Estimates for ideal, clean interfaces

## hexagonal Mg(0001)/orthorhombic Ru5Si3(110) interface
surrogate r2SCAN+rVV10 results
work of separation W_sep: 3.02 J/m²

## NiAl(110) on Li2CO3(001) (zabuyelite structure)
surrogate r2SCAN+rVV10 results
remark: this method failed a lab check: a work of adhesion's change between two substrates
work of separation W_sep: 0.39 J/m²

## rhombohedral Ni3S2(10-11)/α-Ta(100) interface
surrogate r2SCAN+rVV10 results
work of separation W_sep: 3.81 J/m²

## hexagonal Ru7B3(10-10)/trigonal SiTe2(10-10) interface
surrogate r2SCAN+rVV10 results
work of separation W_sep: 2.68 J/m²

## K(110)/Nb-ended NbB2(0001)
surrogate r2SCAN+rVV10 results
remark: this method has passed no lab check, and failed one on pairs that react
work of separation W_sep: 0.77 J/m²

## TaN(10-11) (P-62m)/hexagonal LaGa2(0001) interface
surrogate r2SCAN+rVV10 results
work of separation W_sep: 2.45 J/m²

## cubic YB12(110)/cubic GaP(110) interface
surrogate r2SCAN+rVV10 results
remark: this method failed a lab check: work of separation
work of separation W_sep: 2.25 J/m²

## TiSi2(010) (Cmcm)/L21 Co2FeAl(111) interface
surrogate r2SCAN+rVV10 results
work of separation W_sep: 4.86 J/m²

## cubic ThN(100)/α-W(100) interface
surrogate r2SCAN+rVV10 results
work of separation W_sep: 2.91 J/m²

## cubic InP(110)/rhombohedral RbTbS2(10-14) interface
surrogate r2SCAN+rVV10 results
work of separation W_sep: 0.58 J/m²

## AlB2-type ThNi2(0001)/cubic ScSb(100) interface
surrogate r2SCAN+rVV10 results
work of separation W_sep: 2.4 J/m²

## rhombohedral PdCoO2(0001)/tetragonal Nb3Si(100) interface
surrogate r2SCAN+rVV10 results
work of separation W_sep: 5 J/m²

## α-Ti3SiC2(0001)/CsCl-type PrCd(100) interface
surrogate r2SCAN+rVV10 results
work of separation W_sep: 3.24 J/m²

## hexagonal Mg(0001)/rhombohedral CuGaO2(01-12) interface
surrogate r2SCAN+rVV10 results
remark: this method failed a lab check: work of separation
work of separation W_sep: 0.91 J/m²

## orthorhombic ZrSi(010)/trigonal Ni2In3(0001) interface
surrogate r2SCAN+rVV10 results
work of separation W_sep: 1.75 J/m²

## Pt(001)/Ti-ended Ti3AlC2(0001)
surrogate r2SCAN+rVV10 results
remark: this method has passed no lab check, and failed one on pairs that react
work of separation W_sep: 6.69 J/m²

## C15 LuIr2(100)/rhombohedral InF3(10-14) interface
surrogate r2SCAN+rVV10 results
remark: this method failed a lab check: work of separation
work of separation W_sep: 3.55 J/m²

## orthorhombic NiSi(001)/fcc Pb(100) interface
surrogate r2SCAN+rVV10 results
work of separation W_sep: 1.62 J/m²

## hexagonal ZrNi3(0001)/L12 VRh3(100) interface
surrogate r2SCAN+rVV10 results
work of separation W_sep: 4.68 J/m²

## Pd(001)/Ta2O5(111)
surrogate r2SCAN+rVV10 results
remark: this method failed a lab check: a work of adhesion's change between two substrates
work of separation W_sep: 1.11 J/m²

## Ni(001)/Ca-ended CaZrO3(010)
surrogate r2SCAN+rVV10 results
remark: this method failed a lab check: a work of adhesion's change between two substrates
work of separation W_sep: 1.45 J/m²

## Cu3Au-type PaIr3(111)/cubic FeNi3(111) interface
surrogate r2SCAN+rVV10 results
work of separation W_sep: 4.3 J/m²

## tetragonal InBi(001)/orthorhombic TiSi(110) interface
surrogate r2SCAN+rVV10 results
work of separation W_sep: 1.12 J/m²

## Ir(111) on KMgF3(110) (cubic perovskite structure)
surrogate r2SCAN+rVV10 results
remark: this method failed a lab check: a work of adhesion's change between two substrates
work of separation W_sep: 0.53 J/m²